Crystal  Symmetry  Theory  Remark  Result
KNa3Al4Te6  C2/m  ML-r2SCAN+rVV10  -  estimated energy gap 1.86 eV
amorphous Ge oxynitride with 27% N  -  ML-HSE06  a learned potential made the glass  estimated energy gap including band tails 3.43 eV